orthorhombic In₆As₂Se₅S (space group Pmm2, no. 25) was studied in ML-r²SCAN+rVV10, where its elastic shear modulus equals 15 GPa.

La6ZnCa5 (space group Cmmm) was studied in ML-r2SCAN, where its E_form equals 0.0 eV per atom.

Within ML-r²SCAN, quasi-harmonic to first order, rhombohedral ordered Mg₀.₅Zn₀.₅O (space group R3̄m, no. 166) is found to have an αV/3 at room temperature (r2SCAN) of 12 ppm/K.

The (111) surface of Ti5Ir4Sn (space group P4/mmm) was studied in ML-r2SCAN, where its work function φ equals 4.1 eV.

Within ML-r²SCAN+rVV10, amorphous In74W26 oxide (remark: a learned potential made the glass) is found to have a ρ of 6.9 g/cc.

Within ML-r²SCAN+rVV10, Ta8As3Se (space group P4mm) is found to have an E_form of -0.5 eV per atom.

The (0001) surface plane of hexagonal Cr₈Al₃C₆ (space group P6̄m2, no. 187) was studied in ML-r²SCAN+rVV10, where its work function φ equals 4.4 eV.

A dilute Ti solute in Pd (space group Fm-3m) was studied in ML-r2SCAN, where its solution energy relative to the elemental solute equals -3.2 eV.